ML-r²SCAN and r²SCAN+rVV10 predicts that CsTeH<sub>3</sub>WN<sub>8</sub>O<sub>2</sub> (P-1, #2) has a highest infrared-active longitudinal optical mode frequency of 3592 cm^-1.
ML-r²SCAN gives Ti6Fe2AgPt4 (P4/mmm) an optical reflectivity R at 633 nm of 53.7 %.
ML-r²SCAN predicts that Ca<sub>2</sub>Sn (C2/m, #12) has an imaginary part of the dielectric constant at a wavelength of 633 nm of 18.0.
ML-r²SCAN predicts that Ba3Sr3Mg2Zn4Ge4 (Cm) has an imaginary part of the dielectric constant due to interband transitions at 1.5 eV of 17.3.
ML-r²SCAN shifted to the HSE06 gap + spin-orbit coupling predicts that CsCuAgCl<sub>3</sub> (I-4m2, #119) has an optical absorption edge at 10 μm⁻¹ (direct transitions only) of 4.55 eV.
ML-r²SCAN+rVV10 predicts that GeP<sub>2</sub>Se<sub>6</sub> (C2, #5) has a Young's modulus of 38.2 GPa.
ML-r²SCAN predicts that SiBe<sub>3</sub>Ge<sub>4</sub> (I-42m, #121) has a Debye sound velocity v<sub>D</sub> of 4.34 km s⁻¹.
ML-r²SCAN gives Pd<sub>3</sub>Sb<sub>2</sub>Se<sub>2</sub> (C2/m, #12) a mean atomic volume of 21.3 Å^3/atom.
ML-r²SCAN predicts that GdYV<sub>2</sub>O<sub>8</sub> (I-4m2, #119) has an electron mass parallel to the c-axis of 0.90 m_0.
ML-r²SCAN predicts that LaCa<sub>4</sub>Zn<sub>5</sub> (P4/mmm, #123) has a luminous transmittance of a 10 nm thick film of 34.9 %.
ML-r²SCAN predicts that Ca<sub>2</sub>PN<sub>2</sub>Cl (Pnma, #62) has a m*<sub>h</sub>,∥c of 3.5 m_0.
ML-r²SCAN+rVV10 gives an orthorhombic ScAlN<sub>2</sub>(110) [wurtzite (10-10)]/tetragonal Ag<sub>2</sub>BaGeS<sub>4</sub>(001) stack a minimum distance across the interface d<sub>min</sub> of 2.20 Å.